A fitted model's guesses for materials that may not exist (not calculations):

V5HfLa6 (#65) by ML-DFT-r2SCAN -> plasma energy 2.17 eV
AgMoMg2 (#225) by ML-DFT-r2SCAN -> plasma energy 4.31 eV
AgMg3Y2 (#25) by ML-DFT-r2SCAN -> r2SCAN plasma frequency 3.82 eV
Nb17Y2C3 (#166) by ML-DFT-r2SCAN -> plasma energy 2.74 eV
Zn3Cu3Ni2 (#47) by ML-DFT-r2SCAN -> plasma energy 6.18 eV
Co4U (#139) by ML-DFT-r2SCAN -> plasma energy 3.15 eV
Al20Ti2Y (#227) by ML-DFT-r2SCAN -> plasma energy 3.01 eV
Zn2MoSc (#63) by ML-DFT-r2SCAN -> r2SCAN plasma frequency 3.40 eV